Crystal & Symmetry & Functional & Predicted minimum direct energy gap [eV] \\
\hline
TlAlTe3 & Pnma & ML-HSE06 & 1.21 \\
CdUO3 & Pm-3m & ML-HSE06 & 2.07 \\
CsLi$_{3}$Pt$_{2}$O$_{6}$ & Cmcm, no. 63 & ML-HSE06 & 3.47 \\
LaCl2 & P63/mmc & ML-HSE06 & 1.77 \\
Li$_{2}$In$_{2}$O$_{7}$ & C2/c, no. 15 & ML-HSE06 & 4.11 \\
Ca$_{3}$WN$_{4}$ & Pmn2$_{1}$, no. 31 & ML-r2SCANh & 3.90 \\
K$_{2}$Hg$_{3}$Ge$_{4}$H$_{2}$S$_{11}$ & R3, no. 146 & ML-HSE06 & 2.80 \\
K$_{2}$InUI$_{6}$ & R3, no. 146 & ML-HSE06 & 2.60 \\
Na$_{3}$OsF$_{7}$ & P4/mbm, no. 127 & ML-r²SCAN & 0.85 \\
Mg$_{2}$VBiS$_{3}$O$_{3}$ & C2/c, no. 15 & ML-r2SCAN+U & 1.43 \\
Sr5TeS4 & C2/m & ML-HSE06 & 2.88 \\
Rb$_{7}$HgSbSe$_{3}$S$_{3}$ & P$\bar{1}$, no. 2 & ML-r2SCAN+rVV10 & 2.19 \\
SrYAuSe$_{2}$S & Fdd2, no. 43 & ML-HSE06 & 1.92 \\
C$_{6}$H$_{16}$F$_{2}$O$_{2}$Pd & C2/c, no. 15 & ML-HSE06 & 4.74 \\
Sb$_{8}$Te$_{3}$Se$_{3}$S$_{6}$ & Pa$\bar{3}$, no. 205 & ML-HSE06+D3 & 1.28 \\
LaMoO$_{4}$ & P2$_{1}$/c, no. 14 & ML-r²SCAN & 0.71 \\
Cd$_{3}$N$_{2}$ & P321, no. 150 & ML-r2SCANh & 0.56 \\
Co$_{2}$Mn(PO$_{4}$)$_{2}$ & P1, no. 1 & ML-r2SCAN+U & 2.46 \\
Na2NiGaF7 & Imma & ML-HSE06 & 6.10 \\
In3Rh5O12 & C2/c & ML-HSE06 & 2.17 \\
AuTaF$_{6}$ & R$\bar{3}$, no. 148 & ML-HSE06 & 3.69 \\
Mg$_{2}$ZnCrN$_{4}$ & I$\bar{4}$2m, no. 121 & ML-HSE06 & 2.41 \\
Cs$_{2}$KSbCl$_{6}$ & Fm$\bar{3}$m, no. 225 & ML-HSE06 & 4.29 \\
MgHg$_{2}$Zn$_{2}$Se$_{5}$ & I$\bar{4}$m2, no. 119 & ML-r2SCAN+rVV10 & 0.70 \\
Sr$_{2}$UO$_{2}$N$_{2}$ & I4/mmm, no. 139 & ML-r²SCAN & 1.17 \\
C4H16Cl6N2Ti & Pnnm & ML-HSE06 & 3.67 \\
Cs2UGe2S7 & P3 & ML-r2SCAN+rVV10 & 0.95 \\
GaNbBaO$_{6}$ & P4$_{2}$nm, no. 102 & ML-r2SCAN+U & 2.08 \\
Sr$_{11}$InP$_{9}$ & Iba2, no. 45 & ML-r2SCAN+rVV10 & 1.69 \\
MnClF & P21/m & ML-r2SCAN+rVV10 & 3.86 \\
KGaSe$_{2}$ & C2/m, no. 12 & ML-HSE06 & 3.02 \\
TeBr$_{2}$ & P4$_{2}$/mnm, no. 136 & ML-HSE06 & 1.62 \\